Estimates, from a fitted model

Columns: ML-estimated atomic volume [Å³]; ML-estimated Debye characteristic temperature [K]; ML-estimated bulk modulus B [gigapascals]; ML-estimated formation enthalpy [eV/atom]
PH6AuC2Se2O2 = 13.74, 185, 12.1, -0.40
Sr2Ta4(SO6)3 = 14.26, 346, 60, -2.5
Sc2Te4Se11 = 27.1, 175, 27.9, -0.55
RbAs2WO8 = 15.38, 297, 37.9, -1.8
NaAgB2S4 = 19.02, 246, 33.9, -0.63
C12H3BO12Nb4 = 13.69, 355, 34.9, -1.2
Zn3P4H24Ti6Nb2O12 = 10.04, 420, 52, -1.2
InBS3 = 20.0, 264, 40.8, -0.62
K2Fe2H8C3.6N0.4Cl2O13 = 12.15, 334, 31.9, -1.4
Dy2Be2Si0.75C0.25O7 (P-421m) = 10.75, 552, 167, -3.4
Mg0.91Fe2.09O4 = 10.53, 612, 172, -2.1
TiH4C4O10 = 10.93, 354, 20.9, -1.4
Cs3TaSe4 = 39.8, 110, 14.3, -1.3
TlGa0.5Ce0.5Se2 = 28.2, 159, 31.2, -1.1
Ce10MnSi6S6O22 = 15.28, 394, 118, -3.3
BaCaSnSe4 = 30.6, 190, 28.9, -1.5
Sr2Mn3(PO)2 = 16.73, 309, 70, -1.7
BaV2MnO7 = 13.97, 347, 61, -2.6
PbTi0.3Hf0.7O3 = 13.75, 305, 107, -2.7
CsDy0.97Nd0.03SiS4 = 26.9, 208, 26.0, -1.7
Ge3Ni0.25Fe4.75Si2 = 12.55, 465, 167, -0.22
Al10BaS9Se7 = 24.0, 280, 34.8, -1.4
S2Zn3Cu9As7 = 16.61, 247, 82, -0.20
TlZrAuSe3 = 24.9, 154, 36.2, -0.9